Surrogate-model predictions.

ML-DFT (r2SCAN) predicts that Y₂CuIn [Fm3̄m, no. 225] has a G-modulus of 33 GPa.